| Compound | Space group | System | Method | Remark | Result |
|---|---|---|---|---|---|
| Na3InS3 | C2/c | - | ML-r2SCAN | without LO-TO splitting | highest-frequency Γ mode without LO–TO splitting 347 1/cm |
| a-HfO2 with a Zr3Cr overlayer | - | - | ML-r2SCAN | a learned potential made the glass; this method failed a lab check | effective work function (EWF) 3.51 eV |
| praseodymium orthotantalate (PrTaO4) | P21/c | (001) slab, from the bulk band edges | ML-HSE06 | 4f levels left out | ionization potential (IP) 6.90 eV |
| chalcopyrite lithium aluminum telluride | - | - | ML-r2SCAN | - | directionally averaged lattice thermal conductivity κl at 300 K for a monoisotopic composition (Peierls–Boltzmann equation, r2SCAN) 7.2 W/m-K |
| GaBe3NaS5 | P213 | - | ML-HSE06 | - | estimated bandgap 4.25 eV |
| a-HfSiO4 with a crystalline HfMoC2 overlayer | - | - | ML-r2SCAN | a learned potential made the glass | unrelaxed Wad 1.29 J/m2 |
| Al4PdPt3La2 | Amm2 | - | ML-r2SCAN | - | compression modulus 116 GPa |
| mercury(II) metavanadate (HgV2O6) | P-1 | - | ML-r²SCAN+U | - | average electron effective mass 2.69 m_e |
| NiRh3Mg4(101) | I4/mmm | - | ML-BEEF-vdW, on RPBE's structures | - | OH adsorption energy (BEEF-vdW) -1.06 eV |
| cubic SrHg(111) on top of orthorhombic Rb2PtS2(011) | - | - | ML-r²SCAN+rVV10 with HSE06 band edges | this method failed a lab check | barrier height ΦBn 0.44 eV |
| GaMg14Sn | Amm2 | - | ML-r2SCAN | - | plasma frequency ωp 5.33 eV |
| non-crystalline tellurium boron oxide (Te0.81B0.19O1.905) | - | - | ML-r2SCAN | a learned potential made the glass | static dielectric constant 20.2 |
| amorphous Hf57Si23Mg20 oxynitride with 50% N | - | - | ML-r²SCAN+rVV10 | a learned potential made the glass | density 7.42 g/cc |
| AsPO4 | Pnma | - | ML-r²SCAN+rVV10 | - | average electron effective mass 1.45 m_e |
| Sb2Te2Se(010) | Imm2 | - | ML-r²SCAN+rVV10 | - | surface energy σ 0.25 J/m2 |
| trirutile-type Bi2MgO6(100) on cuprite Cu2O(110) | - | - | ML-r²SCAN+rVV10 with HSE06 band edges | - | valence band offset (Bi2MgO6 relative to Cu2O) -1.09 eV |
| Zr3C2N2 | P63/mmc | - | ML-r2SCAN | - | modulus of rigidity 150 GPa |
| amorphous Ti89Hf11 oxide | - | - | ML-r²SCAN with HSE06's shift | a learned potential made the glass; this method failed a lab check | estimated Tauc band gap 4.03 eV |
| Ca3SO4F4(021) | Pmma | - | ML-r2SCAN | - | ionization potential (IP) 6.70 eV |
| Li4Mg2SnPbO8 | P-1 | - | ML-r²SCAN+rVV10 | - | estimated bandgap 2.70 eV |
| zinc pyrovanadate (Zn2V2O7) | C2/c | C incorporated on the O sublattice | ML-r²SCAN with HSE06 band edges | further charges may be stable | donor level (+/0) above Ev 2.65 eV |
| Zr(0001)/polar orthorhombic hafnia-type ZrO2(110) interface | - | - | ML-r²SCAN+rVV10 | this method failed a lab check | interfacial cleavage energy 2.39 J/m2 |
| face-centered cubic Rh(100) on top of cubic KCl(100) | - | - | ML-r²SCAN+rVV10 with HSE06 band edges | this method failed a lab check | barrier height ΦBn 2.18 eV |
| a-HfO2 with a FeMg overlayer | - | - | ML-r2SCAN | a learned potential made the glass; this method failed a lab check | effective work function (EWF) 3.29 eV |
| Tl4Cr2Co2BrCl13 | P21 | - | ML-r²SCAN+U | - | average electron effective mass 8.3 m_e |
| I4/mmm TiAl3(101) on Fd-3m Si(111) | - | - | ML-r²SCAN+rVV10 with HSE06 band edges | this method failed a lab check | barrier height ΦBn 0.44 eV |
| Ag host with Mg solute at T = 800 K | - | - | ML-r2SCAN | - | free energy of solute segregation to grain boundaries -0.13 eV |
| In0.4375Ga0.5625As0.125P0.875/Cd0.0625Mg0.9375S0.9375Te0.0625 heterostructure on a (001) GaAs0.5625P0.4375 substrate | - | - | ML-HSE06+SOC | this method failed a lab check | valence band offset (In0.4375Ga0.5625As0.125P0.875 relative to Cd0.0625Mg0.9375S0.9375Te0.0625) 1.32 eV |
| InGaAs2–a-Si0.6Ge0.4O2 interface | - | - | ML-r²SCAN with hybrid band edges | a learned potential made the glass; this method failed a lab check | conduction band discontinuity (Si0.6Ge0.4O2 relative to InGaAs2) 3.31 eV |
| SnCa3Se7O | R3 | - | ML-HSE06+D3 | - | estimated bandgap 1.74 eV |
| bilayer Bi2AsS2 | - | - | ML-r²SCAN+rVV10 | this method failed a lab check | reversible work of separation per unit interface area 0.365 J/m2 |
| non-crystalline silicon germanium tantalum oxide (Ge/(Si+Ge+Ta) = 0.34, Ta/(Si+Ge+Ta) = 0.28) | - | - | ML-r²SCAN+rVV10 | a learned potential made the glass | modulus of elasticity in tension 63 GPa |